Machine-learning estimates, not calculations

compound	system	method	remark	E_c − ε(5+/3+) [eV]
baddeleyite (ZrO2)	oxygen vacancy neighboring a phosphorus-on-oxygen substitution	ML-HSE06	shallow levels aren't counted	3.1